Estimates for ideal, clean interfaces

| crystal | functional | remark | work of separation [J/m2] |
|---|---|---|---|
| Y2BiO2 (001) (I4/mmm)/GeSe (100) (Pnma) | ML-estimated r²SCAN+rVV10 | this method failed a lab check: work of separation | 1.8 |
| YSi2 (11-20) (P6/mmm)/Y2BiO2 (101) (I4/mmm) | ML-estimated r²SCAN+rVV10 | - | 1.2 |